Estimates only: a machine-learned model predicted what each named method would give, and no value below is a calculation or measurement. Some random noise has been added.

For reference, the ML-DFT-r2SCAN segregation energy (negative when the best interface site is more stable than a site inside the semiconductor) for the Sc interstitial at the Si(110) face beneath a layer of Cd (remark: an idealized interface) is -1.83 eV.
What does ML-DFT-r2SCAN give for the segregation energy of one Zn atom in an interstitial position located at the Si(111)/La boundary (remark: an idealized interface)? about -2.5 eV.
The bulk-to-interface segregation energy that ML-DFT-r2SCAN assigns to Si on a host lattice site placed at the Hf<sub>5</sub>Si<sub>3</sub>-on-Ge(100) interface (remark: an idealized interface) is -0.12 eV.
This section concerns substitutional Sn at the interface between HfMo<sub>2</sub> (relaxed from COD 1522747) and Si(100) (remark: an idealized interface), whose interfacial segregation energy (energy at the preferred interface site, taking the semiconductor interior as zero) in ML-DFT-r2SCAN is about -0.27 eV.
Based on ML-DFT-r2SCAN, the segregation energy (dopant energy at the best interface site minus that inside the semiconductor) for an interface between PdSn (relaxed from COD 9008938) and Si(111) containing substitutional P on the Si site (remark: an idealized interface) is estimated at -0.9 eV.
What does ML-DFT-r2SCAN give for the interface segregation energy of an extra Fe atom between lattice sites at the Si(100) face beneath a layer of TaGe<sub>2</sub> (CrSi2 type) (remark: an idealized interface)? -2.3 eV.
For one Co atom in an interstitial position at the Mo<sub>3</sub>Ge/Si(111) interface (remark: an idealized interface), the segregation energy at the ML-DFT-r2SCAN level of theory is -2.3 eV.
The value we adopt for the ML-DFT-r2SCAN bulk-to-interface transfer energy (dopant energy at the best interface site minus that in the semiconductor) of one In atom in place of a host Si atom placed at the PdSi-on-Si(110) interface (remark: an idealized interface) is about -1.35 eV.
The value we adopt for the ML-DFT-r2SCAN segregation energy (minimum dopant energy over interface sites minus its energy within the semiconductor) of one B atom in an interstitial position located at the Si(100)/Cu boundary (remark: an idealized interface) is -2.9 eV.
Entry for S on the Si sublattice in the interfacial region of a-Si<sub>0.6</sub>Ca<sub>0.4</sub>O<sub>1.16</sub>N<sub>0.29</sub>/SiGe(100) (remark: an idealized interface; a learned potential made the glass): ML-DFT-r2SCAN energy of segregation (dopant at the optimal interface site minus dopant in the semiconductor) = about -0.4 eV.
The ML-DFT-r2SCAN value of the bulk-to-interface transfer energy (dopant energy at the best interface site minus that in the semiconductor) for the Co interstitial at the Ca/Ge(100) interface (remark: an idealized interface) is -1.8 eV.
Our ML-DFT-r2SCAN estimate of the interfacial segregation energy (energy at the preferred interface site, taking the semiconductor interior as zero) for Al at a site normally held by Si sitting between the Cr film and the Si(111) surface (remark: an idealized interface) is -1.45 eV.
For Al at a site normally held by Si at the boundary between SiGe(110) and a film of NbC (rock salt) (remark: an idealized interface), we find the ML-DFT-r2SCAN solute segregation energy (energy with the dopant at its preferred interface site less that with it in the semiconductor) to be about -0.7 eV.
We consider an extra Zr atom between lattice sites placed at the Ti<sub>2</sub>AlN-on-Si(110) interface (remark: an idealized interface), for which the ML-DFT-r2SCAN segregation energy per dopant atom is about -2.5 eV.
For the H interstitial at the Be/Si(110) interface (remark: an idealized interface), the segregation energy (minimum dopant energy over interface sites minus its energy within the semiconductor) at the ML-DFT-r2SCAN level of theory is -1.00 eV.
Checked the ML-DFT-r2SCAN segregation energy (minimum dopant energy over interface sites minus its energy within the semiconductor) for one N atom in place of a host Si atom at the interface of SiGe(100) with an overlayer of W (remark: an idealized interface) and got -2.83 eV.
Using ML-DFT-r2SCAN, we find that the segregation energy (dopant energy at the best interface site minus that inside the semiconductor) for the Se-on-Ge substitution at the buried interface of TiN (rock salt)-covered Ge(100) (remark: an idealized interface) is -3.70 eV.
